Output of a DFT surrogate for known or invented materials (not simulated directly).

Compound; Symmetry; System; Functional; Remark; Result
P2O5-SiO2-WO3 glass (31.7 mol% SiO2 and 24.5 mol% WO3, balance P2O5); -; -; ML-r²SCAN with HSE06's shift; "a learned potential made the glass; this method failed a lab check"; estimated Tauc gap 4.38 eV
amorphous Sr61Si23Y12Ti4 oxide; -; -; an ML model of a learned potential; -; mass density ρm 4.14 g/cm³
LaSc4GaSeS4; Cmmm, orthorhombic; neutral gallium-site vacancy, Ga-rich; ML-r2SCAN meta-GGA; -; E_f 1.05 eV
amorphous B38Si29Ge22P11 oxide; -; -; ML-r²SCAN with HSE06's shift; "a learned potential made the glass; this method failed a lab check"; estimated Tauc gap 6.13 eV
Li3V3Pd4RuPt4; Pmn21, orthorhombic; -; ML-HSE06 hybrid DFT; -; estimated band gap 0.00 eV
Ba3HfRu2O9; P63/mmc; (10-11) surface; ML-r2SCAN meta-GGA; -; E_surf 1.29 J/m^2
Pd15CaO4F24; Cm, monoclinic; (201)-oriented surface; ML-r2SCAN meta-GGA; -; E_surf 0.62 J/m^2
Bi2LuAsO6; Fm-3m, cubic; -; ML-HSE06 hybrid DFT; -; estimated band gap 2.23 eV
amorphous Bi46Al24Co22Ti8 oxide; -; -; ML-r²SCAN+rVV10; a learned potential made the glass; ΔE_form -2.02 eV per atom
Zn; I4/mmm, tetragonal; Hf at infinite dilution; ML-r2SCAN meta-GGA; -; heat of solution with respect to the pure elemental solute -0.30 eV
CsCl-type NdZn(100)/tetragonal NbP(001); -; -; ML-r²SCAN+rVV10; this method failed a lab check; work of separation W_sep 3.53 J/m^2
V(CO3)2; C2/c, monoclinic; (110)-oriented surface; ML-r²SCAN+U; -; E_surf 0.31 J/m^2
KTaxSb1−xO3 (x = 0.5)/Ba0.5Ca0.5Sn0.75Ti0.25O3 heterostructure on a (001) SrSnO3 substrate; -; -; an ML model of a dielectric-dependent hybrid + spin-orbit coupling; this method failed a lab check; hole barrier from KTa0.5Sb0.5O3 into Ba0.5Ca0.5Sn0.75Ti0.25O3 -0.01 eV
Ge3CP; Cmcm, orthorhombic; -; ML-r2SCAN meta-GGA; -; resistivity ρ at 300 K 29.3 μΩ-cm
Rb3BeH5; I4/mcm; (101) surface, from the bulk band edges; ML-r2SCAN meta-GGA; -; IP 4.29 eV
C7H10N2O2; P-1, triclinic; nitrogen-site vacancy; ML-HSE06 hybrid DFT; further charges may be stable; (0/+1) thermodynamic transition level above the valence band edge 1.08 eV
NaMnSnN4; P4122, tetragonal; (210)-oriented surface; ML-r2SCAN meta-GGA; -; E_surf 0.98 J/m^2
amorphous Si0.6Zr0.4O1.71N0.19/Si3Ge gate stack; -; -; ML-r²SCAN with hybrid band edges; "a learned potential made the glass; this method failed a lab check"; conduction band offset (Si0.6Zr0.4O1.71N0.19 minus Si3Ge) 2.04 eV
As28Ga16Ge33Te23 glass; -; -; ML-r²SCAN+rVV10; a learned potential made the glass; tensile modulus 43.6 GPa
a-SiO2/a-HfO2 interface with Ta–La oxide interlayer (cation ratio 75:25); -; -; ML-r2SCAN meta-GGA; "a learned potential made the glass; this method failed a lab check; the HfO2 is largely crystalline"; threshold voltage shift -0.264 V
amorphous As13Se62Te25; -; -; ML-r²SCAN+rVV10; a learned potential made the glass; tensile modulus 15.0 GPa
Sr2YNbO6; P21/c; -; ML-r2SCAN meta-GGA; -; conduction-band effective mass 0.90 m_0
amorphous Al55Si27O18 oxide; -; -; ML-r2SCAN meta-GGA; a learned potential made the glass; estimated energy gap including band tails 4.46 eV
Sr2CeCaSe5; Aea2, orthorhombic; -; ML-r2SCAN meta-GGA; -; conduction-band effective mass 39 m_0